Machine-learning estimates, not calculations

- Er2O2Se(0001)/ZnO(0001)B interface: ML-estimated r²SCAN+rVV10 separation work 1.61 J m-2
- Nb3Te(111)/Sr(10-10) interface: ML-estimated r²SCAN+rVV10 separation work 1.73 J m-2
- Cr5B3(001)/LaCuOS(102) interface: ML-estimated r²SCAN+rVV10 (remark: this method failed a lab check: work of separation) separation work 2.3 J m-2
- Cr3Si(110)/CuGaS2(110) interface: ML-estimated r²SCAN+rVV10 (remark: this method failed a lab check: work of separation) separation work 2.96 J m-2
- Zr5Te6(10-10)/Ir4Si5(001) interface: ML-estimated r²SCAN+rVV10 separation work 1.94 J m-2
- R-3c Ti2O3(01-12) on P6/mmm ScB2(11-20): ML-estimated r²SCAN+rVV10 separation work 2.26 J m-2
- Ca(111)/BeS(110) interface: ML-estimated r²SCAN+rVV10 (remark: this method failed a lab check: work of separation) separation work 0.74 J m-2
- FeSn(10-10)/Ta5Ge3(110) interface: ML-estimated r²SCAN+rVV10 separation work 3.01 J m-2
- Si(100)/KLaO2(0001) interface: ML-estimated r²SCAN+rVV10 separation work 0.63 J m-2
- Sr(111)/Li3PO4(110) interface: ML-estimated r²SCAN+rVV10 (remark: this method failed a lab check: a work of adhesion's change between two substrates) ideal work of separation (W_sep) 0.42 J m-2
- Ir3Si(110)/ZnSe(110) interface: ML-estimated r²SCAN+rVV10 (remark: this method failed a lab check: work of separation) separation work 2.19 J m-2
- RuSb2(010)/InAs(110) interface: ML-estimated r²SCAN+rVV10 separation work 1.21 J m-2